{"compound": "Ca1 Li4 Mg1 O4", "space_group": "P-1, triclinic", "method": "ML-r2SCAN meta-GGA", "electron polaron binding energy [meV]": 186}
{"compound": "K3 S8 Sb2 Sm1", "space_group": "P21, monoclinic", "method": "ML-r²SCAN+rVV10 and r²SCAN", "electron polaron binding energy [meV]": 66}